# ML estimates for materials that may not exist

ML-r²SCAN gives CaSn(SO4)2 [P-3m1] a CBM effective mass of 1.08 mₑ.